Machine-learning estimates, not calculations

[surrogate r2SCAN+rVV10] Ce(001) on WO2(111) (tugarinovite structure) (remark: this method has passed no lab check, and failed one on pairs that react): work of separation = 2.63 J/m2
[surrogate r2SCAN+rVV10] AlB2-type YSi2(11-20)/rock-salt HoAs(100): work of separation = 1.04 J/m2
[surrogate r2SCAN+rVV10] P63/mmc Pt2B(10-10) on I-42d CuGaS2(101) (remark: this method failed a lab check: work of separation): work of separation = 1.28 J/m2
[surrogate r2SCAN+rVV10] cubic Nb3Sn(100)/orthorhombic Sc2S3(001) (remark: this method failed a lab check: work of separation): work of separation = 1.87 J/m2
[surrogate r2SCAN+rVV10] tetragonal CuAu(001)/orthorhombic YGe(010): work of separation = 3.3 J/m2
[surrogate r2SCAN+rVV10] AlB2-type YbSi2(11-20)/hexagonal NiAs(10-11): work of separation = 2.21 J/m2
[surrogate r2SCAN+rVV10] cubic FeRh(100)/rhombohedral RbErS2(10-14) (remark: this method failed a lab check: work of separation): work of separation = 1.51 J/m2
[surrogate r2SCAN+rVV10] monoclinic NbAs2(001)/tetragonal Nb3B2(110): work of separation = 3.87 J/m2
[surrogate r2SCAN+rVV10] hexagonal Zr5Si3(10-11)/fcc Pt(111): work of separation = 4.99 J/m2
[surrogate r2SCAN+rVV10] C2/m Ni3Sn4(100) on P63mc GaN(0001)A (remark: this method failed a lab check: work of separation): work of separation = 2.08 J/m2
[surrogate r2SCAN+rVV10] rhombohedral NiS(02-21)/tetragonal Hf2Si(001): work of separation = 4.24 J/m2
[surrogate r2SCAN+rVV10] hexagonal Ti3Se4(11-20)/tetragonal Ba2PbO4(110) (remark: this method failed a lab check: work of separation): work of separation = 1.08 J/m2
[surrogate r2SCAN+rVV10] cubic LaPb3(111)/tetragonal InBi(001): work of separation = 0.69 J/m2
[surrogate r2SCAN+rVV10] Fm-3m Al(111) on Pm-3m CoAl(100): work of separation = 5.74 J/m2
[surrogate r2SCAN+rVV10] tetragonal YSi2(103)/tetragonal TiAl3(101): work of separation = 2.69 J/m2
[surrogate r2SCAN+rVV10] film of Fe(110) on Li-terminated γ-LiAlO2-type LiAlO2(101) (remark: this method failed a lab check: a work of adhesion's change between two substrates): work of separation = 1 J/m2
[surrogate r2SCAN+rVV10] Pnma ZrPtGe(001) on R-3m NaYS2(10-11) (remark: this method failed a lab check: work of separation): work of separation = 1.41 J/m2
[surrogate r2SCAN+rVV10] tetragonal Sn(110)/anti-Ruddlesden–Popper Ca4Bi2O(001) (remark: this method failed a lab check: work of separation): work of separation = 0.74 J/m2
[surrogate r2SCAN+rVV10] trigonal Te(10-10)/orthorhombic Te2SO7(010): work of separation = 0.18 J/m2
[surrogate r2SCAN+rVV10] R-3m PtCoO2(0001) on I41/amd Sn(110): work of separation = 4.05 J/m2
[surrogate r2SCAN+rVV10] cubic LuNiSb(110)/orthorhombic Ag2SiO3(011): work of separation = 2.4 J/m2
[surrogate r2SCAN+rVV10] film of Sr(001) on rock salt-type LiF(110) (remark: this method failed a lab check: a work of adhesion's change between two substrates): work of separation = 0.48 J/m2
[surrogate r2SCAN+rVV10] cubic LaCd(100)/hexagonal TaB2(10-11): work of separation = 2.57 J/m2
[surrogate r2SCAN+rVV10] I-42d CuAlS2(110) on Pa-3 ZnSe2(110): work of separation = 0.78 J/m2
[surrogate r2SCAN+rVV10] cubic TiNiSn(110)/tetragonal CsAuCl3(112): work of separation = 1.89 J/m2
[surrogate r2SCAN+rVV10] Fm-3m Rb2Se(110) on Fm-3m NaCl(110): work of separation = 0.55 J/m2
[surrogate r2SCAN+rVV10] Pnnm PtGe2(010) on P63/mmc Ti(0001): work of separation = 3.51 J/m2
[surrogate r2SCAN+rVV10] orthorhombic Ru5Si3(010)/rhombohedral RbLuSe2(0001) (remark: this method failed a lab check: work of separation): work of separation = 0.51 J/m2
[surrogate r2SCAN+rVV10] cubic LiZn(111)/cubic K2PtCl6(111) (remark: this method failed a lab check: work of separation): work of separation = 1.26 J/m2
[surrogate r2SCAN+rVV10] CsCl-type NdZn(100)/tetragonal TiAl3(001): work of separation = 3.16 J/m2
[surrogate r2SCAN+rVV10] fcc Pt(111)/orthorhombic Ba2ZnAs2(010) (remark: this method failed a lab check: work of separation): work of separation = 1.88 J/m2
[surrogate r2SCAN+rVV10] Fm-3m NiSi2(111) on Pm-3m NdB6(111): work of separation = 1.57 J/m2